* C14H9IN4O2 (P21): ML-r2SCAN hole mass 7.0 m_e
* ordered TiTa0.5Nb2.5 (I4/mmm, tetragonal), niobium diffusion via vacancies, path: the easiest: ML-r2SCAN on a learned potential's paths migration barrier 0.62 eV
* a-Al2O3/crystalline VW interface, with 4.5 O/nm² at the interface: ML-r2SCAN (remark: a learned potential made the glass) unrelaxed work of separation 2.16 J/m²
* amorphous In2O3–ZnO–MgO (38.9 mol% In2O3, 37.5 mol% ZnO, 23.6 mol% MgO): ML-r2SCAN (remark: a learned potential made the glass) static dielectric constant 14.3
* amorphous In2O3–ZnO–Al2O3–Ga2O3 (25.2 mol% In2O3, 47.3 mol% ZnO, 17.6 mol% Al2O3, 9.9 mol% Ga2O3): ML-r2SCAN (remark: a learned potential made the glass) static dielectric constant 12.7
* Ni with O in solid solution (400 K): ML-r2SCAN free energy of segregation to grain boundaries -1.33 eV
* cadmium chromium selenide (R-3c, rhombohedral), for T = 300 K: ML-r2SCAN+rVV10 isotopically pure lattice thermal conductivity 6.3 W/(m K)
* Rb2Sn3MoIr6S19 (Pnma, orthorhombic), silver in an interstitial position: an ML model of the study of a defect (r2SCAN+rVV10, against HSE06's band edges) (remark: further charges may be stable) defect's formation energy in mid-gap, under the growth that favours it 1.02 eV
* amorphous WO3–B2O3–HfO2–SrO (70 mol% WO3, 11.1 mol% B2O3, 11.1 mol% HfO2, 7.8 mol% SrO): ML-r2SCAN+rVV10 (remark: a learned potential made the glass) density 5.23 g/cm³
* Be7CoO8 (Im-3m), Be migration by the interstitial mechanism, charge: 2, path: the easiest: ML-HSE06 on a learned potential's paths migration barrier 0.75 eV
* francium bromide (Fm-3m, cubic): ML-r2SCAN+rVV10 bulk modulus 13.1 GPa
* zinc sulphide (P3m1, trigonal), platinum substitutional on sulfur: ML-HSE06 (remark: further charges may be stable) transition level above valence band (0/-1) 2.10 eV
* MgB6O10 (P21/c): ML-r2SCAN mean electron mass 0.64 electron masses
* Cs2ScGe4O10F (P21, monoclinic): ML-r2SCAN (remark: without LO-TO splitting) top optical phonon 935 cm⁻¹
* orthorhombic GdGaO3(110) on orthorhombic LiC(101): ML-r2SCAN+rVV10 with HSE06 band edges (remark: 4f levels left out) valence offset (film less substrate) -0.50 eV
* BaAl2GeN4 (I-42m, tetragonal), hydrogen in an interstitial position: an ML model of the study of a defect (r2SCAN, against HSE06's band edges) (remark: further charges may be stable) defect's formation energy in mid-gap, under the growth that favours it 0.99 eV